Estimates from a network trained on simulations (not simulated directly).

tristrontium aluminate (space group #139)
functional: ML-r²SCANh
high-frequency dielectric constant ε$_{∞}$: 3.3